| formula | method | remark | mean coordination number ⟨r⟩ |
|---|---|---|---|
| amorphous Zr63N34Ni3 | ML-DFT (r2SCAN) | a learned potential made the glass | 10.4 |
| a-ZrCoTiMg (atomic ratio Zr:Co:Ti:Mg = 44:32:20:4) | ML-DFT (r2SCAN) | a learned potential made the glass | 12.3 |
| melt-quenched amorphous FeCoAlB (atomic ratio Fe:Co:Al:B = 31:18:5:46) | ML-DFT (r2SCAN) | a learned potential made the glass | 11.3 |
| melt-quenched amorphous BiC (atomic ratio Bi:C = 43:57, 2.441 g/cm3) | ML-r²SCAN+rVV10 | a learned potential made the glass; the potential biases the coordination | 3.7 |
| melt-quenched amorphous SiPN (atomic ratio Si:P:N = 16:71:13, 2.626 g/cm3) | ML-r²SCAN+rVV10 | a learned potential made the glass; the potential biases the coordination | 3.6 |
| melt-quenched amorphous Ca–Zr–Mg–Ge (53 at.% Ca, 36 at.% Zr, 6 at.% Mg and 5 at.% Ge) | ML-DFT (r2SCAN) | a learned potential made the glass | 12.1 |
| a-CoHfP (atomic ratio Co:Hf:P = 57:24:19) | ML-DFT (r2SCAN) | a learned potential made the glass | 11.8 |
| melt-quenched amorphous FeBC (atomic ratio Fe:B:C = 11:69:20, 2.522 g/cm3) | ML-r²SCAN+rVV10 | a learned potential made the glass; the potential biases the coordination | 5.4 |
| a-CoAlB (atomic ratio Co:Al:B = 61:16:23) | ML-DFT (r2SCAN) | a learned potential made the glass | 12.0 |
| melt-quenched amorphous SiTeSe (atomic ratio Si:Te:Se = 15:69:16) | ML-r²SCAN+rVV10 | a learned potential made the glass | 2.4 |
| melt-quenched amorphous SnSbTe (atomic ratio Sn:Sb:Te = 22:14:64) | ML-r²SCAN+rVV10 | a learned potential made the glass | 2.9 |
| melt-quenched amorphous GaSbTeSe (atomic ratio Ga:Sb:Te:Se = 22:19:51:8) | ML-r²SCAN+rVV10 | a learned potential made the glass | 2.9 |
| melt-quenched amorphous NiH (atomic ratio Ni:H = 74:26, 2.712 g/cm3) | ML-r²SCAN+rVV10 | a learned potential made the glass; the potential biases the coordination | 8.3 |
| amorphous Ti73Ca27 | ML-DFT (r2SCAN) | a learned potential made the glass | 11.9 |
| a-TaNiSbB (atomic ratio Ta:Ni:Sb:B = 58:15:17:10) | ML-DFT (r2SCAN) | a learned potential made the glass | 11.1 |
| amorphous C85H15 at 3.125 g/cm³ | ML-r²SCAN+rVV10 | a learned potential made the glass; the potential biases the coordination | 3.8 |